| Formula | Theory | Remark | n-type SBH [eV] |
|---|---|---|---|
| cubic CaO(100) with a cubic Laves phase NdMg2(100) overlayer | ML-r2SCAN+rVV10 with HSE06 band edges | this method failed a lab check; 4f levels left out | 1.20 |